ML estimates for materials that may not exist (not simulated directly).

ML-r²SCAN predicts that NbBiSr2O6 (Pmn2_1) has an electron band mass of 1.05 m₀.